Task: estimate the ML-RPBE result for the (102) surface of Cd3ZnSe4 [I-42m].
Answer: RPBE ΔE_ads(*O) 2.27 eV

Task: estimate the ML-r2SCAN+rVV10 with HSE06 band edges result for AlInP₂(100) [P4̄m2] [zincblende (110)] covered by CaF₂(111) [Fm3̄m].
Answer: barrier height for holes going from CaF₂ to AlInP₂ -5.46 eV

Q: What does ML-HSE06 give for Ti₇Ag₂S₅O₃₀ [Cc]?
A: The electronic part of the relative permittivity (εel) is 3.62.

Task: estimate the ML-r2SCAN+rVV10 with HSE06 band edges result for monolayer Bi2Se3 on Cd(0001) (remark: this method failed a lab check).
Answer: n-type Schottky barrier height -0.87 eV

Q: What does ML-r2SCAN give for Ba5Sn3C [P63/mcm]?
A: The bare plasma frequency ωpl is 1.47 eV.

Task: estimate the ML-r2SCAN with HSE06 band edges result for interstitial Mg in Mg6NbPO8 [P1] (in the growth that favours it most) (remark: further charges may be stable).
Answer: defect formation energy at mid-gap 3.75 eV

Q: What does ML-r2SCAN+rVV10 give for C₁₃H₂₃FO [P2₁]?
A: The me* is 4.7 m0.

Q: What does ML-DD-RSH-CAM give for a Ba antisite on the Sb site in BaSnSb₂ [I4̄2d] (remark: further charges may be stable)?
A: The (0/-) defect level above the top of the valence band is 0.18 eV.

Task: estimate the ML-r2SCAN result for Sr₃Ti₃O₈ [P2].
Answer: predicted VBM–CBM gap 0.00 eV

Q: What does ML-r2SCAN+rVV10 give for NiV₂Te₂S₄ [I4̄]?
A: The B0 is 32.9 GPa.

Task: estimate the ML-r2SCAN+rVV10 result for Rb₂ZnZrS₄ [Fddd].
Answer: me* 1.61 m0

Q: What does ML-r2SCAN with HSE06's shift give for glassy (TiO₂)₀.₇₇₆(ZrO₂)₀.₂₀₄(B₂O₃)₀.₀₂ (remark: a learned potential made the glass; this method failed a lab check)?
A: The predicted optical band gap Eg from the Tauc plot is 4.07 eV.

Q: What does ML-r2SCAN give for a (100) slab of K₂LiVO₄ [Pbca]?
A: The E_surf is 0.45 J/m².

Q: What does ML-r2SCAN give for an isolated Ba solute atom in Cu [Fm3̄m]?
A: The impurity solution energy relative to its pure element is 4.31 eV.

Q: What does ML-HSE06 give for glassy 64.2SiO₂·32.1MgO·3.6Y₂O₃ (remark: a learned potential made the glass)?
A: The predicted bandgap with tail states is 5.60 eV.

Task: estimate the ML-r2SCAN result for Ba7MgZn12In16Au4 [P63/mmc].
Answer: bare plasma frequency ωpl 2.94 eV

Q: What does ML-r2SCAN+rVV10 with HSE06 band edges give for the arsenene monolayer/Pt(110) interface (remark: this method failed a lab check)?
A: The n-type Schottky barrier height is 0.88 eV.

Task: estimate the ML-r2SCAN result for Ir₇N₂ [P3̄m1].
Answer: E_f 0.18 eV/atom

Task: estimate the ML-r2SCAN and HSE06 result for RbLi₅Y₃MgScS₁₀ [R3].
Answer: electronic part of the relative permittivity (εel) 4.71

Task: estimate the ML-r2SCAN+rVV10 with HSE06 band edges result for Ibam Ba2ZnSb2(010) on P-4m2 InGaP2(112) [zincblende (110)].
Answer: barrier height for holes going from Ba₂ZnSb₂ to InGaP₂ 0.73 eV

Task: estimate the ML-r2SCAN+rVV10 result for the (321) surface of Tl2MgGeS4 [I-42m].
Answer: E_surf 0.40 J/m²

Q: What does ML-r2SCAN give for Sr2Hf2Sc2Ga2B6O21 [Pnma]?
A: The predicted VBM–CBM gap is 5.34 eV.

Task: estimate the ML-r2SCAN+U result for ZnCrF₄ [C2/c].
Answer: B0 63 GPa

Task: estimate the ML-G0W0 with spin-orbit coupling result for CsI2 [I4/mmm].
Answer: predicted VBM–CBM gap 2.94 eV

Q: What does ML-r2SCAN give for a (111̄) slab of CsGaTeS [C2/c]?
A: The E_surf is 0.14 J/m².

Task: estimate the ML-r2SCAN result for a (101) slab of Ti₃Fe₂ [P4/mmm].
Answer: work function 3.68 eV

Q: What does ML-r2SCAN give for a (131̄) slab of SrNbVO₆ [C2] (from the bulk band edges)?
A: The ionization potential is 7.54 eV.

Task: estimate the ML-PBEsol result for Zn6Sb [P4/mmm].
Answer: bulk resistivity at room temperature 11.1 uOhm cm

Task: estimate the ML-r2SCAN result for Ti₂Pd in contact with InAlAs₂(110).
Answer: specific interfacial energy 0.36 J/m²

Q: What does ML-r2SCAN and r2SCAN+rVV10 give for Tl₃AsSe₆ [P1̄]?
A: The electronic part of the relative permittivity (εel) is 9.5.

Task: estimate the ML-r2SCAN with hybrid band edges result for a-Hf₀.₉B₀.₁O₁.₉₅ on GaN (remark: a learned potential made the glass; this method failed a lab check).
Answer: electron injection barrier 2.03 eV

Task: estimate the ML-PBEsol result for Nd3As2Se [Immm].
Answer: bulk resistivity at room temperature 17.8 uOhm cm